Estimated by a model fitted to DFT

compound	functional	work of separation per unit area [J m⁻²]
C2/c Ta6S(001) on P63/mcm Ti5Si3(10-10)	ML-estimated r²SCAN+rVV10	4.1